Formula & Functional & Remark & Ideal work of separation [J/m²] \\
\hline
P21/m HfSe3(101) on I4/mmm Ba2CdN2(110) & ML-r2SCAN+rVV10 & this method failed a lab check & 0.88 \\